Estimates for ideal, clean interfaces

We ran surrogate r²SCAN+rVV10 on Ta-terminated Ta2N(10−11) (ε-Fe2N type) covered by Ru(0001) (remark: this method has passed no lab check, and failed one on pairs that react) and found that its work of separation is 5.41 J/m2.
We ran surrogate r²SCAN+rVV10 on an YbSi2(11-20)/MgB2(10-11) stack and found that its work of separation is 1.96 J/m2.
We ran surrogate r²SCAN+rVV10 on Fm-3m Cu(100) on I4/mcm CuAl2(211) and found that its work of separation is 3.18 J/m2.
We ran surrogate r²SCAN+rVV10 on a Ti(10-10)/LuMg(111) stack and found that its work of separation is 3.14 J/m2.
When an Y2BiO2(001)/LaRh(001) stack is calculated with surrogate r²SCAN+rVV10, the work of separation is 2.2 J/m2.
When an YIr2(110)/Ir2Si(010) stack is calculated with surrogate r²SCAN+rVV10, the work of separation is 4.65 J/m2.
When a TiTe2(0001)/RbTmO2(10-14) stack is calculated with surrogate r²SCAN+rVV10 (remark: this method failed a lab check: work of separation), the work of separation is 0.39 J/m2.
When a PtSi(011)/IrGe(101) stack is calculated with surrogate r²SCAN+rVV10, the work of separation is 2.76 J/m2.
When a HfB2(10-11)/cubic HfO2(111) stack is calculated with surrogate r²SCAN+rVV10 (remark: this method failed a lab check: work of separation), the work of separation is 1.43 J/m2.
When Fm-3m GeTe(100) on F-43m TiPtSn(110) is calculated with surrogate r²SCAN+rVV10, the work of separation is 1.77 J/m2.
We ran surrogate r²SCAN+rVV10 on a Hf3Si2(100)/cubic TaN(100) stack and found that its work of separation is 3.09 J/m2.
We ran surrogate r²SCAN+rVV10 on Fm-3m Pd(111) on F-43m BP(111)B (remark: this method failed a lab check: work of separation) and found that its work of separation is 3.32 J/m2.
We ran surrogate r²SCAN+rVV10 on a TiAl3(112)/KF(100) stack (remark: this method failed a lab check: work of separation) and found that its work of separation is 0.53 J/m2.
When a TaON(100)/ZnPdF6(01-12) stack is calculated with surrogate r²SCAN+rVV10, the work of separation is 1.36 J/m2.
When a Ni(110)/FeSi(100) stack is calculated with surrogate r²SCAN+rVV10 (remark: this method failed a lab check: work of separation), the work of separation is 3.93 J/m2.
We ran surrogate r²SCAN+rVV10 on Pnma Cr3C(010) on P-31m CaSb2O6(10-11) (remark: this method failed a lab check: work of separation) and found that its work of separation is 3.58 J/m2.
We ran surrogate r²SCAN+rVV10 on a ZrB12(100)/Zr3GeO8(001) stack (remark: this method failed a lab check: work of separation) and found that its work of separation is 2.41 J/m2.
When an YGa2(11-20)/Tl(10-11) stack is calculated with surrogate r²SCAN+rVV10, the work of separation is 1.33 J/m2.
We ran surrogate r²SCAN+rVV10 on a ZrSi(010)/HfB2(11-20) stack and found that its work of separation is 3.42 J/m2.
We ran surrogate r²SCAN+rVV10 on a Mg(10-11)/HfSe2(0001) stack (remark: this method failed a lab check: work of separation) and found that its work of separation is 0.62 J/m2.
We ran surrogate r²SCAN+rVV10 on a Sr2PdO3(001)/KNdS2(0001) stack and found that its work of separation is 0.45 J/m2.
We ran surrogate r²SCAN+rVV10 on P6/mmm YB2(10-11) on P6/mmm SrPd5(0001) and found that its work of separation is 3.77 J/m2.
When a Pd4S(100)/BeSe(110) stack is calculated with surrogate r²SCAN+rVV10 (remark: this method failed a lab check: work of separation), the work of separation is 1.43 J/m2.
We ran surrogate r²SCAN+rVV10 on a Cu2SiS3(010)/ZnAl2S4(110) stack and found that its work of separation is 0.66 J/m2.
We ran surrogate r²SCAN+rVV10 on Immm Na2PtO2(001) on Pbam Bi2Al4O9(010) and found that its work of separation is 0.79 J/m2.
We ran surrogate r²SCAN+rVV10 on a Hf3Te2(001)/Ti2AlC(0001) stack and found that its work of separation is 2.26 J/m2.
When an IrO2(110)/KCl(110) stack is calculated with surrogate r²SCAN+rVV10 (remark: this method failed a lab check: work of separation), the work of separation is 0.86 J/m2.
We ran surrogate r²SCAN+rVV10 on a ThN(110)/trigonal GeO2(10-11) stack (remark: this method failed a lab check: work of separation) and found that its work of separation is 3.43 J/m2.
We ran surrogate r²SCAN+rVV10 on Im-3m Mo(100) on R-3m Bi2Se3(0001) (remark: this method failed a lab check: work of separation) and found that its work of separation is 2.65 J/m2.
We ran surrogate r²SCAN+rVV10 on an IrSb3(110)/YNiBi(110) stack and found that its work of separation is 2.01 J/m2.
When a Co2B(211)/Ti(0001) stack is calculated with surrogate r²SCAN+rVV10, the work of separation is 5.34 J/m2.
When a HgPo(100)/Pt2Ge(10-10) stack is calculated with surrogate r²SCAN+rVV10, the work of separation is 1.71 J/m2.